compound; space group; case; functional; remark; result
K₄HgBi₂; R-3m; -; ML-hybrid DFT (HSE06); -; predicted E_gap 0.92 eV
orthorhombic MgTe₂O₅(001) with a tetragonal Ga₂AsP(112) [zincblende (110)] overlayer; -; -; ML-r2SCAN+rVV10; this method failed a lab check; interfacial work of separation 0.41 J/m²
K₂Pu₂ZnO₇; R-3c; -; ML-DFT (r2SCAN); -; hole mass 7.5 m₀
CsMoTcO₇; Pmn2₁; -; ML-r2SCAN+U; -; average electron effective mass 7.8 m₀
Re(0001) in contact with YPO₄(100); -; -; ML-r2SCAN+rVV10; this method failed a lab check; interfacial work of separation 0.92 J/m²
La₂Mg₆Bi₄O₁₅; P1; V(Mg) migration, ion charge: 2, path: the easiest; ML-r2SCAN on a learned potential's paths; -; diffusion barrier 2.02 eV
PtTe₂–WSi₂N₄ monolayer interface; -; -; ML-r2SCAN+rVV10; -; ideal work of separation (unrelaxed) 0.28 J/m²
C₁₆H₁₈BrFO₂S; P-1; -; ML-r2SCAN+rVV10; -; average electron effective mass 7.3 m₀
La₂SrPd; Pnma; (120) slab; ML-DFT (r2SCAN); -; electron work function 2.72 eV
BaSi₇N₁₀; Pc; -; ML-DFT (r2SCAN); without LO-TO splitting; top zone-centre optical mode 1188 cm⁻¹
BGaNb₂N₇Br; P4/mmm; (001) slab, from the bulk band edges; ML-hybrid DFT (HSE06); -; IP 6.82 eV
face-centered cubic aluminum; -; dilute Ni impurity; ML-DFT (r2SCAN); -; impurity solution energy relative to its pure element -0.92 eV